SrGe2O5 [Cmce] was studied in ML-DFT-r2SCAN, where its heat capacity per unit mass at constant volume and 298 K equals 0.47 J/(g K).

Within ML-r2SCAN+rVV10 with HSE06 band edges, a film of InSe(0001) [P6_3/mmc] on CdSe(10-10) [P6_3mc] is found to have a CBM of InSe relative to CdSe of 0.0 eV.